Estimated by a model fitted to DFT

HfZrO4 (Pc), lithium replacing a zirconium atom beside barium in place of one zirconium atom, an ordered alloy
functional: estimated HSE06
binding energy (positive if they attract) (Ba_Zr(0) + Li_Zr(-1) → Ba_Zr–Li_Zr(-1)): 2 eV

monoclinic HfO2, vacancy-mediated Re_Hf (V_Hf partner), q = -3
functional: ML-estimated HSE06
migration energy: 3.55 eV

monoclinic ZrO2, interstitial C next to interstitial Mn
functional: surrogate HSE06
remark: shallow levels aren't counted
-2/-3 level, VBM-referenced: 4.96 eV

α-Al2O3 (R-3c), complex of Cu on the Al site and an extra, interstitial F atom
functional: surrogate HSE06
remark: shallow levels aren't counted
0/-1 thermodynamic level below the CBM: 6.6 eV

β-Ga2O3, Li_Ga-V_Ga pair
functional: surrogate HSE06
fixed-charge binding energy for Li_Ga(-1) + v_Ga(+1) → Li_Ga–v_Ga(0): 1.21 eV

2H-MoS2 (P63/mmc), Hf_Mo-Si_Mo pair
functional: ML-HSE06
binding energy when E_F lies at mid-gap: 0.09 eV

4H-SiC, complex of substitutional C on the Si site and Sn occupying one Si site at nearest-neighbour separation
functional: ML-HSE06
binding energy with pair and constituents neutral: 0.19 eV

zinc-blende CdTe, interstitial Zr atoms with charge +2
functional: ML-r2SCAN
diffusion barrier: 1.18 eV

GaN, Ni atom at an interstitial site carrying total charge +3, wurtzite
functional: surrogate r2SCAN
rate-limiting migration barrier: 1.46 eV

α-quartz SiO2, nearest-neighbour configuration of one Li atom in an interstitial position and a vacancy left by a missing O atom
functional: ML-predicted HSE06
binding energy (positive if they attract) (Fermi level at the conduction band's bottom): 0.85 eV